Estimates, from a fitted model

# ML-estimated bandgap [eV]; ML-estimated melting point [kelvin]; ML-estimated formation energy [eV/atom]
SrYAsS₃ 2.28, 1423, -1.80
ScCuMo2O8 1.42, 1374, -2.23
CsBiCdTe₃ 0.88, 935, -0.58
LaBiSe₁.₉₆S₀.₀₄O 0.71, 1415, -1.80
Na₁.₂Y₀.₁₇Nb₀.₈₃Cl₆ 2.89, 603, -1.70
Ti₂O₅ 2.92, 1702, -3.02
NiTe₃Cd₂HgSe 0.62, 1009, -0.34
Na₆Mn₉P₂O₂₆ 1.56, 1337, -2.11